Estimates, from a fitted model

For each compound: ML-estimated a lattice parameter [nm]; ML-estimated bulk modulus [GPa]; ML-estimated melting point [kelvin]; ML-estimated enthalpy of formation from the elements [eV/atom]
cesium tetrafluoroaurate(III) (CsAuF₄) (I4/mcm, no. 140) = 0.70 17.8 640 -1.88
RbInTe₂ (R3̄m, no. 166) = 0.81 18.3 1000 -0.81
Pd₀.₀₆Ho₀.₉₄Zn (Pm3̄m, no. 221) = 0.388 66 1300 -0.46
Rb₂HfAs₂O₈ (I4₁/amd, no. 141) = 0.67 51 1500 -2.33
Ho₄Ag₇P₆ (Im3̄m, no. 229) = 0.65 93 1600 -0.72
YHo₂ClO₄ (P4/mmm, no. 123) = 0.455 97 2300 -3.73
Ho₀.₁₂VBi₀.₈₈O₄ (I4₁/amd, no. 141) = 0.79 89 1400 -2.09
SmCu₄P₃ (P4/nmm, no. 129) = 0.488 110 1400 -0.54